Approximate values: calculated results with some random noise added.

At the approximate HSE06 level, the metastable E_CBM - E(+/2+) for the V_N defect in wurtzite gallium mononitride (P63mc, hexagonal) is 2.53 eV.
The approximate HSE06 number for the metastable E_CBM - E(2-/-) of Hf_La-Hf_La in hexagonal lanthanum sesquioxide (P-3m1, trigonal) (remark: a level of Hf_La–Hf_La(-1) may be missing) is about 0.51 eV.
Q: What is the approximate HSE06 metastable E_CBM - E(2-/-) for Ba on Hf's site next to Ba on Hf's site in monoclinic HfO2 (P21/c) (remark: Ba_Hf–Ba_Hf(-2) has rearranged away from the named sites)? A: about 4.31 eV.
As for Y on Hf's site next to Y on Zr's site in HfZrO4 (Pc, an ordered alloy), the metastable E_CBM - E(2-/-) with approximate HSE06 comes out at 5.3 eV.
Within approximate HSE06, the metastable E_CBM - E(3-/2-) for Si_Y-V_O in bixbyite yttrium sesquioxide comes to about 0.6 eV.
The approximate HSE06 data give the metastable E_CBM - E(-/0) for Sc_Ga-H_i in alpha-gallium mononitride as 1.9 eV.
The approximate HSE06 value of the metastable E_CBM - E(-/0) for Ga_Al-Si_Al in theta-aluminum(III) oxide (C2/m, monoclinic) is about 0.8 eV.
In the case of La_Hf-Y_Hf in hafnium(IV) oxide (HfO2) (Pca21, orthorhombic), the metastable E_CBM - E(-/0) from approximate HSE06 is 4.59 eV.
The table lists the approximate HSE06 metastable E_CBM - E(4+/5+) for C_O-Sn_Hf in monoclinic hafnium(IV) oxide as 4.6 eV.
We report the approximate HSE06 metastable E_CBM - E(7-/6-) for La_Zr-W_Hf in hafnium zirconate (HfZrO4) (Pc, monoclinic, long-range-ordered alloy) (remark: La_Zr–W_Hf(-7) may not be converged; some electrons of La_Zr–W_Hf(-7) may be the host's own; the host may rearrange around La_Zr–W_Hf(-7)) as 0.02 eV.
